About these data: all values are estimated by a machine-learned model of the named method and are neither calculated nor measured. Some random noise has been added.

The estimated r²SCAN+rVV10 number for the relaxed separation work of the interface between Au(111) and RuO2(100) containing a sheet density of 1.0e15 chlorine atoms per cm² (remark: this method has passed no lab check, and failed one on pairs that react) is about 1.0 J/m².
Next is Pd on Ga's site next to Ti on Ga's site in zinc-blende GaP (F-43m), where estimated HSE06 puts the binding energy Eb for neutral defects (positive = bound) at 0.9 eV.
Within the estimated r²SCAN approximation, the segregation energy (dopant energy at the best interface site minus that inside the semiconductor) for boron on a host lattice site sitting between the HfGe film and the Si(110) surface (remark: an idealized interface) takes the value -1.7 eV.
The value we adopt for the estimated HSE06 complex binding energy (positive if bound) for neutral pair from neutral constituents of the Na(i)-Ni(Ge) associate in zinc blende Si0.5Ge0.5 (an ordered alloy) is about 1.5 eV.
We report the estimated r²SCAN+rVV10 relaxed adhesion energy (work per area to split the interface, minimized over which surface keeps the impurity) for the Nb(110)/BaF2(110) boundary decorated with boron at 3/4 monolayer coverage (remark: this method failed a lab check: a work of adhesion's change between two substrates) as 0.9 J/m².
Estimated HSE06 binding energy Eb (neutral pair from neutral constituents, isolated defects minus complex) for the cobalt–copper complex (Co_Si–Cu_i) in zinc-blende SiGe (ordered alloy): 1.62 eV.
The estimated HSE06 value of the E_b for neutral pair from neutral constituents (positive if bound) for the manganese–beryllium complex (Mnᵢ–Be_{Ge}) in zinc-blende SiGe (compositionally ordered alloy) is 1.9 eV.
According to estimated r²SCAN+rVV10, the work of separation (relaxed separated slabs minus the joined interface, per unit area, with the impurity on its preferred side) for Y(0001) bonded to MgO(001) with nitrogen at 14.2 atoms per nm² in between (remark: this method failed a lab check: a work of adhesion's change between two substrates) equals 0.28 J/m².
In this work, the solute segregation energy (energy with the dopant at its preferred interface site less that with it in the semiconductor) for the C_i defect at the junction of Ru and Ge(110) (remark: an idealized interface) at the estimated r²SCAN level is about -3.9 eV.
Estimated HSE06 puts the binding energy (neutral pair from neutral constituents, isolated defects minus complex) for substitutional Zr on the Si site next to substitutional Li on the Si site in 4H-carborundum (P63mc) at 0.55 eV.
Modelling the Ir(111)-on-ZnTiO3(0001) interface carrying 1/2 ML of oxygen (remark: not checked against measurements) with estimated r²SCAN, one finds that the impurity-modified work of separation is 0.4 J/m².
The segregation energy (final minus initial energy as the dopant leaves the semiconductor interior for the best interface site) that estimated r²SCAN assigns to the P_Si substitutional defect at the junction of Ca and Si(001) (remark: an idealized interface) is -1.6 eV.
